ML-DFT (r2SCAN) predicts that a dilute Si solute in Pt (Fm-3m) has an enthalpy of dissolution of the solute from its elemental form of -1.40 eV.
ML-r2SCAN+U predicts that rhombohedral calcium nickel oxide (CaNi4O5) (R-3m) has a bulk elastic modulus of 183 GPa.
ML-r2SCAN+rVV10 gives bilayer VPS3 (remark: this method failed a lab check) an ideal work of separation of 0.264 J/m².
ML-DFT (r2SCAN) predicts that ZrZn10Cu14Ge4 (I4/mmm) has a direction-averaged coefficient of linear thermal expansion (CLTE) at 300 K of 18.5 ppm/°C.
ML-DFT (r2SCAN) predicts that LaYPd4Al2 (P-6m2) has a plasma energy of 4.81 eV.
an ML model of a dielectric-dependent hybrid+SOC gives the interface of β-Al1.5In0.5O3 with β-AlGaO3 (substrate: β-Al0.75Ga1.25O3(010)) (remark: this method failed a lab check) a ΔEc (β-AlGaO3 relative to β-Al1.5In0.5O3) of 0.38 eV.
an ML model of a dielectric-dependent hybrid+SOC gives the interface of β-Al0.75In0.5Ga0.75O3 with β-Al0.25In0.25Ga1.5O3 (substrate: β-Al1.25Ga0.75O3(−201)) (remark: this method failed a lab check) a ΔEc (β-Al0.25In0.25Ga1.5O3 relative to β-Al0.75In0.5Ga0.75O3) of -0.02 eV.
ML-r2SCAN+D3 predicts that a-Ge24Si7Te69 (at.%) (remark: a learned potential made the glass) has an estimated electronic band gap ignoring tail states of 0.96 eV.
ML-r2SCAN+rVV10 gives a-Si16Se46S38 (at.%) (remark: a learned potential made the glass) a ΔEf of -0.20 eV atom⁻¹.
ML-r2SCAN+rVV10 with HSE06 band edges gives BaCu2O2(001) [I4_1/amd] on Cu3VS4(100) [P-43m] a ΔEv (BaCu2O2 relative to Cu3VS4) of 0.66 eV.
ML-DFT (r2SCAN) predicts that the (111) surface of orthorhombic NiPdPtAl intermetallic (Pmmm) has a vacuum work function of 4.80 eV.
ML-DFT (r2SCAN) gives a dilute Pd solute in W (Im-3m) an enthalpy of dissolution of the solute from its elemental form of 1.48 eV.